Approximate values from a learned model for materials that may not exist (not first-principles results).

Formula, Symmetry, Theory, Remark, Estimated band gap [eV]
Ba2Ir2Au3, C2/m, ML-r²SCAN, -, 0.00
C12H12N2S2, C2, ML-r²SCAN+rVV10, -, 3.07
Cr3NiAs4, P2/m, ML-r²SCAN, -, 0.00
Ho2CrGe4, P21/m, ML-r²SCAN, 4f levels left out, 0.00